Values estimated by a neural network for real and hypothetical materials (not calculations)

CdInSbTe [I212121] was studied in ML-r2SCAN+rVV10 and r2SCAN, where its polaron binding energy Ep (holes) equals 4.8 meV.
BiNbO4 (bismuth niobate) [C2/c] was studied in ML-r2SCAN, where its polaron binding energy Ep (holes) equals 170 meV.